Surrogate-model predictions

## o-hafnium oxide [Pca2_1, No. 29], La-K pair (La_Hf–K_i)
ML-estimated HSE06 results
binding energy (positive if they attract) (Fermi level at mid-gap): 0.36 eV

## α-quartz silica [P3_221, No. 154], Hf-Na pair (HfSi–NaSi)
surrogate HSE06 results
binding energy (positive if they attract) (Fermi level at the conduction band's bottom): 0.23 eV